Surrogate-model predictions.

Mn$_{2}$SiO$_{6}$ (Pnnm, #58) was studied in ML-r2SCAN+U, with HSE06's ε∞, where its total (electronic + ionic) dielectric constant equals 17. amorphous Co71Fe17B12 was studied in ML-r2SCAN meta-GGA (remark: a learned potential made the glass), where its material density equals 8.4 g/cm3.